{"compound": "Mg0.125Zn0.875S/GaP heterojunction on a (001) InAs substrate", "method": "ML-HSE06+SOC", "remark": "this method failed a lab check", "valence band step from GaP to Zn0.875Mg0.125S [eV]": -1.02}
{"compound": "GaAuPt3Ba", "space_group": "P-6m2, no. 187", "method": "ML-r²SCAN", "ρ(300 K) [μΩ-cm]": 18.0}